ML estimates for possibly hypothetical materials:

Within ML-r²SCAN with HSE06 band edges, an Oᵢ center in trigonal BaGe₄O₉ (barium tetragermanate) in P321, trigonal (in the growth that favours it most) (remark: further charges may be stable) is found to have a formation energy for E_F in the middle of the band gap of 2.8 eV.

An Al_Ge center in cubic RuGe in P2₁3, cubic (in the growth that favours it most) was studied in ML-r²SCAN with HSE06 band edges (remark: further charges may be stable), where its formation energy for E_F in the middle of the band gap equals 0.2 eV.

Within ML-r²SCAN with HSE06 band edges, a Lu_Ba center in gurimite (barium orthovanadate) (in the growth that favours it most) (remark: further charges may be stable) is found to have a formation energy for E_F in the middle of the band gap of 0.6 eV.

Interstitial H in Ca3Al2Ge3O12 in Ia-3d was studied in an ML model of the study of a defect (r²SCAN, against HSE06's band edges) (remark: further charges may be stable), where its energy of formation of the defect with the Fermi energy at the gap centre, in the growth limit that favours it equals 0.9 eV.